These calculated values have been blurred a little, so none is exact

approximate HSE06 hybrid DFT gives the (C_i + C_i) complex in 4H-silicon carbide (space group P63mc, #186) a binding energy of the complex (energy cost of separating the pair) for (C_i–C_i)[0] from C_i[0] + C_i[0] of 5.5 eV. approximate HSE06 hybrid DFT gives the (Lu_Hf + N_O) complex in monoclinic hafnium oxide (space group P21/c, #14) a binding energy of the complex (energy cost of separating the pair) for Fermi energy at the conduction band edge of -0.41 eV. approximate HSE06 hybrid DFT predicts that the (C_N + P_N) complex in wurtzite gallium nitride has a binding energy of the complex (energy cost of separating the pair) for Fermi energy at the conduction band edge of -0.02 eV. approximate HSE06 hybrid DFT gives C on O's site next to Y on Zr's site in monoclinic ZrO2 (space group P21/c) a binding energy of the complex (energy cost of separating the pair) for (C_O–Y_Zr)[-3] from C_O[-2] + Y_Zr[-1] of -0.63 eV. approximate HSE06 hybrid DFT gives the (C_O + C_O) complex in α-quartz silica (space group P3221, #154) (remark: the host may rearrange around C_O–C_O(+2)) a binding energy of the complex (energy cost of separating the pair) for (C_O–C_O)[+2] from C_O[0] + C_O[+2] of 5.06 eV. approximate HSE06 hybrid DFT predicts that W on In's site next to Zr on In's site in bixbyite In2O3 (space group Ia-3) has a binding energy of the complex (energy cost of separating the pair) for neutral defects of -0.21 eV. approximate HSE06 hybrid DFT predicts that Ga on Si's site next to interstitial Fe in diamond cubic Si (space group Fd-3m) has a binding energy of the complex (energy cost of separating the pair) for (Ga_Si–Fe_i)[0] from Ga_Si[-1] + Fe_i[+1] of 0.93 eV.